Estimates, from a fitted model

For each compound: ML-estimated mean atomic volume [Å³/atom]; ML-estimated Debye temperature [kelvins]; ML-estimated highest zone-centre phonon frequency [cm⁻¹]; ML-estimated polycrystalline bulk modulus [GPa]
Pr0.45Ca0.55CoO3 | 10.61 491 669 159
Br$_{3}$Cl$_{6}$SbSe | 31.0 127 403 10.0
barium gallium iron oxide Ba$_{2}$GaFeO$_{5}$ [Pnma, no. 62] | 15.46 367 759 98
CaPt$_{0.4}$Ge$_{0.6}$F$_{6}$ | 13.85 285 686 34.7
BNdNi$_{3}$ [Pm$\bar{3}$m, no. 221] | 12.94 331 544 140
Sn$_{3}$H$_{17}$C$_{7}$I$_{9}$N$_{12}$ | 18.89 154 3334 9.4
rubidium beryllium manganese fluoride Rb$_{2}$Be$_{3}$Mn$_{2}$F$_{12}$ | 13.77 363 846 48.1
sodium manganese bromide Na$_{2}$MnBr$_{4}$ [Cmmm, no. 65] | 28.2 184 212 20.5